Neural-network predictions for possibly hypothetical materials (not calculations):

RbCdRhF<sub>6</sub> (Imma) was studied in ML-HSE, where its predicted band gap equals 3.43 eV.

MnGaSiSeS3 (P21/m) was studied in ML-HSE, where its predicted band gap equals 1.85 eV.

Within ML-HSE, BiHgSe2Br (C2/m) is found to have a predicted band gap of 1.85 eV.

Within ML-HSE, Zn15Si16SbP32 (P-4) is found to have a predicted band gap of 0.26 eV.

Rb2LiTaO4 (Cmc21) was studied in ML-HSE, where its predicted band gap equals 5.73 eV.

Within an ML model of an optimally tuned hybrid with spin-orbit coupling, Tl2MoTeO6 (Cm) is found to have a predicted band gap of 3.59 eV.

Within ML-G0W0 with spin-orbit coupling, Sm<sub>3</sub>CuSnS<sub>7</sub> (P6<sub>3</sub>) (remark: 4f levels left out) is found to have a predicted band gap of 2.69 eV.

Zn<sub>2</sub>TeSe (I-42d) was studied in ML-HSEsol, where its predicted band gap equals 2.23 eV.

C<sub>7</sub>H<sub>9</sub>TaO<sub>6</sub>S (P-1) was studied in ML-HSE, where its predicted band gap equals 3.87 eV.

CsHf4O7N (Cm) was studied in ML-HSE, where its predicted band gap equals 5.14 eV.

Within ML-GW (G0W0@r2SCAN), Li3ReN3 (P21/c) is found to have a predicted band gap of 3.40 eV.

ZrV<sub>2</sub>O<sub>7</sub>·2H<sub>2</sub>O (P-1) was studied in ML-HSE, where its predicted band gap equals 4.38 eV.

Within ML-HSE, BaGd<sub>6</sub>Sn<sub>4</sub>HgS<sub>16</sub> (Cmm2) is found to have a predicted band gap of 1.49 eV.

Within ML-HSE, Sr3Gd4O9 (R3) is found to have a predicted band gap of 4.80 eV.

Within ML-HSE, PPr<sub>7</sub>Nb<sub>8</sub>O<sub>32</sub> (C2) (remark: 4f levels left out) is found to have a predicted band gap of 4.26 eV.

Within ML-GW (G0W0@r2SCAN), Cs<sub>4</sub>NiP<sub>2</sub>S<sub>8</sub> (P-1) is found to have a predicted band gap of 3.14 eV.

Within ML-HSE, Ba<sub>3</sub>TiIrO<sub>7</sub> (Cmcm) is found to have a predicted band gap of 1.09 eV.

Ti<sub>2</sub>S<sub>3</sub> (C2/m) was studied in ML-HSE, where its predicted band gap equals 0.04 eV.

Within ML-HSE, MnPd<sub>6</sub>Pb<sub>2</sub>F<sub>21</sub> (C2/c) is found to have a predicted band gap of 1.34 eV.

TaPdRh (F-43m) was studied in an ML model of an optimally tuned hybrid with spin-orbit coupling, where its predicted band gap equals 0.52 eV.

LaMg<sub>2</sub> (P-3m1) was studied in ML-HSEsol, where its predicted band gap equals 0.00 eV.

Within ML-HSE, Ti<sub>3</sub>S<sub>4</sub>F (Amm2) is found to have a predicted band gap of 0.00 eV.

NaAcOTe (P4/nmm) was studied in ML-HSE, where its predicted band gap equals 3.15 eV.

CsAtCl<sub>2</sub> (R-3m) was studied in ML-HSE, where its predicted band gap equals 3.08 eV.

Within ML-HSE, AlV<sub>4</sub>Cr<sub>6</sub>In<sub>2</sub>Ga<sub>2</sub>S<sub>24</sub> (Imm2) is found to have a predicted band gap of 1.41 eV.

ScCrF<sub>5</sub> (P-1) was studied in ML-HSE, where its predicted band gap equals 4.17 eV.

NaSr<sub>3</sub>O<sub>3</sub>F (I-43m) was studied in ML-HSE, where its predicted band gap equals 4.78 eV.

PdAs<sub>2</sub>S<sub>4</sub> (C2/c) was studied in ML-HSE, where its predicted band gap equals 1.70 eV.

Within ML-HSE, La<sub>3</sub>PtAu<sub>2</sub> (Immm) is found to have a predicted band gap of 0.00 eV.

Within ML-G0W0 with spin-orbit coupling, Ba5Al2S8 (Cmce) is found to have a predicted band gap of 4.33 eV.

Ag<sub>2</sub>ZnSiSe<sub>3</sub>S (Cm) was studied in ML-GW (G0W0@r2SCAN), where its predicted band gap equals 1.81 eV.

In<sub>3</sub>TaTe<sub>4</sub> (I-43m) was studied in ML-DD-r2SCANH with spin-orbit coupling, where its predicted band gap equals 1.56 eV.